Surrogate-model predictions

## TiSi₂(001) [Cmcm]/Si₃Ge(210) [diamond structure (310)] interface
surrogate r²SCAN+rVV10 results
remark: this method failed a lab check: work of separation
interface separation energy: 1.96 J m⁻²

## Cr₂AlC(0001)/Sr₂SnS₄(100) interface
surrogate r²SCAN+rVV10 results
remark: this method failed a lab check: work of separation
interface separation energy: 1.9 J m⁻²

## YNi₂(111)/YbPd(111) interface
surrogate r²SCAN+rVV10 results
interface separation energy: 3.37 J m⁻²

## P63/mcm Zr5Ge3(0001) on Pm-3m CoAl(100)
surrogate r²SCAN+rVV10 results
interface separation energy: 4.8 J m⁻²

## KPrO₂(101̄4)/BiAlO₃(112̄0) interface
surrogate r²SCAN+rVV10 results
interface separation energy: 1.14 J m⁻²

## La₂O₂Te(103)/HfS₃(001) interface
surrogate r²SCAN+rVV10 results
interface separation energy: 0.47 J m⁻²

## Pnma Co2Si(001) on F-43m GaSb(110)
surrogate r²SCAN+rVV10 results
remark: this method failed a lab check: work of separation
interface separation energy: 2.29 J m⁻²

## SiC₂N₄(110)/Li₃Sb(110) interface
surrogate r²SCAN+rVV10 results
interface separation energy: 1.11 J m⁻²

## RuP₂(101)/ZnGa₂O₄(100) interface
surrogate r²SCAN+rVV10 results
interface separation energy: 2.17 J m⁻²

## Re(0001) on LaPO4(010) (monazite structure)
surrogate r²SCAN+rVV10 results
remark: this method failed a lab check: a work of adhesion's change between two substrates
work of interfacial separation per unit area: 0.64 J m⁻²

## HfGeTe₄(010)/SrF₂(110) interface
surrogate r²SCAN+rVV10 results
interface separation energy: 0.21 J m⁻²

## Im-3m Fe(100) on P42/mmc PtS(101)
surrogate r²SCAN+rVV10 results
remark: this method failed a lab check: work of separation
interface separation energy: 2.52 J m⁻²

## SiTe₂(0001)/FeRh(111) interface
surrogate r²SCAN+rVV10 results
interface separation energy: 2.33 J m⁻²

## CoAl(110)/β-gallia-type Al₂O₃(100) interface
surrogate r²SCAN+rVV10 results
remark: this method failed a lab check: a work of adhesion's change between two substrates
work of interfacial separation per unit area: 0.5 J m⁻²

## TaRu(111)/Pt(110) interface
surrogate r²SCAN+rVV10 results
interface separation energy: 6.72 J m⁻²

## Pd₂Si(101̄0)/CoPt(101) interface
surrogate r²SCAN+rVV10 results
interface separation energy: 3.48 J m⁻²

## Nb₃S₄(101̄0)/ZrTe₂(0001) interface
surrogate r²SCAN+rVV10 results
interface separation energy: 0.98 J m⁻²

## Ce(001) on Sn-ended Ti2SnC(0001) (211 MAX structure)
surrogate r²SCAN+rVV10 results
remark: this method has passed no lab check, and failed one on pairs that react
work of interfacial separation per unit area: 2.81 J m⁻²

## VRh₃(110)/BaSb₂O₆(101̄1) interface
surrogate r²SCAN+rVV10 results
remark: this method failed a lab check: work of separation
interface separation energy: 2.69 J m⁻²

## Ca₄Al₆O₁₃(100)/Ca₂PI(101̄4) interface
surrogate r²SCAN+rVV10 results
interface separation energy: 1.18 J m⁻²

## P-1 HfZrO4(001) [baddeleyite (001)] on P4/nmm BiOI(001)
surrogate r²SCAN+rVV10 results
interface separation energy: 0.21 J m⁻²

## Cd(0001)/MgCO₃(101̄4) interface
surrogate r²SCAN+rVV10 results
remark: this method failed a lab check: a work of adhesion's change between two substrates
work of interfacial separation per unit area: 0.36 J m⁻²

## Os(101̄0)/Hf₅Ge₃(0001) interface
surrogate r²SCAN+rVV10 results
interface separation energy: 4.44 J m⁻²

## TiAl(101)/LaGa₂(0001) interface
surrogate r²SCAN+rVV10 results
interface separation energy: 2.78 J m⁻²

## Pm-3m YZn(110) on P63/mcm Nb5N6(0001)
surrogate r²SCAN+rVV10 results
interface separation energy: 2.39 J m⁻²

## ScAlN₂(110) [wurtzite (10-10)]/AlF₃(112̄0) interface
surrogate r²SCAN+rVV10 results
interface separation energy: 2.36 J m⁻²

## Sn(100) on TaSi2(11−21) (C40 structure)
surrogate r²SCAN+rVV10 results
remark: this method has passed no lab check, and failed one on pairs that react
work of interfacial separation per unit area: 1.73 J m⁻²

## PbSe(111)/CaZn₂As₂(0001) interface
surrogate r²SCAN+rVV10 results
interface separation energy: 0.52 J m⁻²

## Si₂N₂O(010)/SrCaGe(100) interface
surrogate r²SCAN+rVV10 results
interface separation energy: 2.41 J m⁻²

## AgMg(110) on HfO2(−111) (baddeleyite structure)
surrogate r²SCAN+rVV10 results
remark: this method failed a lab check: a work of adhesion's change between two substrates
work of interfacial separation per unit area: 0.86 J m⁻²

## Pb(001)/C49-type TiSi₂(010) interface
surrogate r²SCAN+rVV10 results
remark: this method has passed no lab check, and failed one on pairs that react
work of interfacial separation per unit area: 1.3 J m⁻²

## NbAu₂(112̄0)/AlP(100) interface
surrogate r²SCAN+rVV10 results
remark: this method failed a lab check: work of separation
interface separation energy: 2.65 J m⁻²